{"formula": "Ga₁₆Sn₁₆Bi₇S", "sg": "No. 189", "xc": "ML-r²SCAN+rVV10", "intraband plasma frequency [eV]": 2.6}
{"formula": "Al₂VCu₃F₁₂", "sg": "No. 166", "xc": "ML-r²SCAN+U", "intraband plasma frequency [eV]": 0.3}
{"formula": "In₃Ni₆SbPt₂", "sg": "No. 157", "xc": "ML-DFT-r2SCAN", "intraband plasma frequency [eV]": 4.3}
{"formula": "LaMg₂Zn₂Ge₂", "sg": "No. 166", "xc": "ML-DFT-r2SCAN", "intraband plasma frequency [eV]": 4.1}
{"formula": "Ba3Ca8Y8Sc2Zn2", "sg": "P-3m1", "xc": "ML-DFT-r2SCAN", "intraband plasma frequency [eV]": 1.3}
{"formula": "TiMo3Mn2B4", "sg": "Amm2", "xc": "ML-DFT-r2SCAN", "intraband plasma frequency [eV]": 2.5}
{"formula": "In₂Ta₂Ru", "sg": "No. 139", "xc": "ML-DFT-r2SCAN", "intraband plasma frequency [eV]": 3.9}
{"formula": "SrNiSe₂", "sg": "No. 129", "xc": "ML-DFT-r2SCAN", "intraband plasma frequency [eV]": 1.7}
{"formula": "Y₃Mg₈AlZn₆Ga₂", "sg": "No. 85", "xc": "ML-DFT-r2SCAN", "intraband plasma frequency [eV]": 4.2}
{"formula": "La₆PtIrIn₂", "sg": "No. 148", "xc": "ML-DFT-r2SCAN", "intraband plasma frequency [eV]": 2.2}
{"formula": "La₂Fe₃Ir", "sg": "No. 166", "xc": "ML-DFT-r2SCAN", "intraband plasma frequency [eV]": 2.7}
{"formula": "Sc₅Mo₆Zn", "sg": "No. 1", "xc": "ML-DFT-r2SCAN", "intraband plasma frequency [eV]": 2.5}
{"formula": "Co₃B₆IrRu₃W₆", "sg": "No. 1", "xc": "ML-DFT-r2SCAN", "intraband plasma frequency [eV]": 2.2}
{"formula": "Pr₂MgGe₂", "sg": "No. 127", "xc": "ML-DFT-r2SCAN", "Drude plasma frequency calculated with r2SCAN [eV]": 2.5}
{"formula": "PrLuTi₄Fe₄Si₈", "sg": "No. 160", "xc": "ML-DFT-r2SCAN", "intraband plasma frequency [eV]": 1.4}
{"formula": "CuFeAl", "sg": "No. 164", "xc": "ML-r²SCAN, from the Fermi surface", "mean intraband plasma frequency [eV]": 4.7}